Surrogate-model predictions

When F on O's site next to Ge on Si's site in Si2N2O (Cmc21) is calculated with ML-estimated HSE06, the binding energy E_b for F_O[−] + Ge_Si[0] → (F_O–Ge_Si)[−] (> 0 is attractive) is 1.57 eV.
We ran surrogate HSE06 on B substituting for Si paired with Te substituting for Si in 4H-silicon carbide and found that its binding energy E_b for E_F at the VBM (> 0 is attractive) is 0.8 eV.
We ran ML-predicted HSE06 on K on Hf's site next to interstitial Fe in monoclinic HfO2 (P21/c) and found that its binding energy E_b for E_F at the CBM (> 0 is attractive) is 0.06 eV.
We ran ML-HSE06 on a N-on-B antisite defect paired with a Fe interstitial defect in h-boron nitride (P6₃/mmc, No. 194) and found that its binding energy E_b for N_B[−] + Feᵢ[0] → (N_B–Feᵢ)[−] (> 0 is attractive) is 3.12 eV.
When Mg substituting for Ge paired with Nb substituting for Ge in hexagonal germania is calculated with ML-HSE06, the binding energy E_b for Mg_Ge[0] + Nb_Ge[+] → (Mg_Ge–Nb_Ge)[+] (> 0 is attractive) is 0.92 eV.
When Cl substituting for P paired with a Ni interstitial defect in zinc-blende indium phosphide is calculated with estimated HSE06, the binding energy E_b for neutral pair from neutral constituents (> 0 is attractive) is 0.32 eV.
We ran ML-estimated HSE06 on Lu substituting for Al paired with Ti substituting for Al in theta-aluminum oxide and found that its binding energy E_b for E_F at the VBM (> 0 is attractive) is -0.11 eV.
When Mg on Ga's site next to Ta on Ga's site in CuAu-I ordered InGaAs2 (P-4m2) (an ordered alloy) is calculated with estimated HSE06, the binding energy E_b for Mg_Ga[−] + Ta_Ga[+] → (Mg_Ga–Ta_Ga)[0] (> 0 is attractive) is 0.32 eV.
When La substituting for Sc paired with a Sc monovacancy in cubic scandia (Ia-3, No. 206) is calculated with ML-estimated HSE06, the binding energy E_b for La_Sc[0] + V_Sc[3−] → (La_Sc–V_Sc)[3−] (> 0 is attractive) is 0.43 eV.
We ran estimated HSE06 on a N interstitial defect paired with a Na interstitial defect in zinc-blende gallium phosphide (F-43m, No. 216) and found that its binding energy E_b for Nᵢ[0] + Naᵢ[+] → (Nᵢ–Naᵢ)[+] (> 0 is attractive) is 0.37 eV.
When Fe substituting for Zr paired with W substituting for Zr in monoclinic zirconium dioxide is calculated with ML-estimated HSE06, the binding energy E_b for neutral pair from neutral constituents (> 0 is attractive) is 2.84 eV.
When substitutional Ga paired with a F interstitial defect in cubic diamond (carbon) is calculated with ML-predicted HSE06, the binding energy E_b for E_F at the VBM (> 0 is attractive) is 2.59 eV.
We ran ML-predicted HSE06 on Al substituting for Zr paired with a Hf monovacancy in HZO (HfZrO₄) (Pc, No. 7) (chemically ordered alloy) and found that its binding energy E_b for Al_Zr[−] + V_Hf[2−] → (Al_Zr–V_Hf)[3−] (> 0 is attractive) is 0.49 eV.
We ran ML-estimated HSE06 on Y substituting for Zn paired with the Zn self-interstitial in zincite (zinc oxide) and found that its binding energy E_b for E_F at midgap (> 0 is attractive) is -0.9 eV.
When Li substituting for Si paired with P substituting for Si in α-quartz silica is calculated with surrogate HSE06, the binding energy E_b for neutral pair from neutral constituents (> 0 is attractive) is 6.31 eV.
We ran ML-predicted HSE06 on Na substituting for Mo paired with a S monovacancy in 2H-molybdenum disulphide (P6₃/mmc, No. 194) and found that its binding energy E_b for Na_Mo[2−] + V_S[−] → (Na_Mo–V_S)[3−] (> 0 is attractive) is 0.83 eV.
We ran estimated HSE06 on Ca on Ga's site next to Ge on Ga's site in wurtzite GaN (P63mc) and found that its binding energy E_b for neutral pair from neutral constituents (> 0 is attractive) is 3.27 eV.
We ran ML-predicted HSE06 on N substituting for O paired with a Mn interstitial defect in bixbyite indium(III) oxide and found that its binding energy E_b for N_O[2+] + Mnᵢ[2+] → (N_O–Mnᵢ)[4+] (> 0 is attractive) is 0 eV.
When Ta substituting for Ti paired with Zn substituting for Sr in antiferrodistortive STO is calculated with surrogate HSE06, the binding energy E_b for E_F at midgap (> 0 is attractive) is 0.05 eV.
When C substituting for O paired with Zn substituting for La in hexagonal lanthana is calculated with surrogate HSE06, the binding energy E_b for C_O[4+] + Zn_La[−] → (C_O–Zn_La)[3+] (> 0 is attractive) is 2.62 eV.
When P substituting for Al paired with Sn substituting for Al in 2H-aluminum nitride is calculated with ML-predicted HSE06, the binding energy E_b for E_F at the CBM (> 0 is attractive) is 0.54 eV.
We ran surrogate HSE06 on a Cu interstitial defect paired with a K interstitial defect in diamond cubic silicon (Fd-3m, No. 227) and found that its binding energy E_b for neutral pair from neutral constituents (> 0 is attractive) is 0.33 eV.
When Ta substituting for W paired with a Be interstitial defect in 2H-tungsten diselenide (P6₃/mmc, No. 194) is calculated with ML-HSE06, the binding energy E_b for E_F at the VBM (> 0 is attractive) is 1.01 eV.
We ran ML-predicted HSE06 on Sc on Ti's site next to interstitial Ni in anatase TiO2 (I41/amd) and found that its binding energy E_b for Sc_Ti[0] + Niᵢ[2+] → (Sc_Ti–Niᵢ)[2+] (> 0 is attractive) is 0.17 eV.
We ran estimated HSE06 on an O monovacancy paired with a Fe interstitial defect in wurtzite beryllium oxide (P6₃mc, No. 186) and found that its binding energy E_b for V_O[2+] + Feᵢ[2+] → (V_O–Feᵢ)[4+] (> 0 is attractive) is -2.03 eV.
We ran ML-predicted HSE06 on Cd substituting for Zn paired with a Cu interstitial defect in zinc-blende ZnTe and found that its binding energy E_b for Cd_Zn[0] + Cuᵢ[+] → (Cd_Zn–Cuᵢ)[+] (> 0 is attractive) is 0.14 eV.
We ran estimated HSE06 on Sn substituting for Zn paired with a Cu interstitial defect in sphalerite zinc selenide and found that its binding energy E_b for Sn_Zn[0] + Cuᵢ[+] → (Sn_Zn–Cuᵢ)[+] (> 0 is attractive) is 0.4 eV.
We ran surrogate HSE06 on C on Ga's site next to interstitial C in beta-Ga2O3 (C2/m) and found that its binding energy E_b for C_Ga[+] + Cᵢ[0] + 2 e⁻ → (C_Ga–Cᵢ)[−] (> 0 is attractive) is 2.89 eV.
When Br on F's site next to interstitial Na in CaF2 (Fm-3m) is calculated with surrogate HSE06, the binding energy E_b for neutral pair from neutral constituents (> 0 is attractive) is 0.65 eV.
We ran ML-estimated HSE06 on Ag substituting for Cd paired with Na substituting for Cd in zinc-blende cadmium telluride (F-43m, No. 216) and found that its binding energy E_b for neutral pair from neutral constituents (> 0 is attractive) is 0.17 eV.
When O on As's site next to P on As's site in zinc-blende GaAs (F-43m) is calculated with ML-estimated HSE06, the binding energy E_b for O_As[+] + P_As[0] → (O_As–P_As)[+] (> 0 is attractive) is 0.1 eV.
When Cu substituting for Y paired with a Mn interstitial defect in cubic yttria is calculated with ML-estimated HSE06, the binding energy E_b for Cu_Y[2−] + Mnᵢ[0] → (Cu_Y–Mnᵢ)[2−] (> 0 is attractive) is 0.91 eV.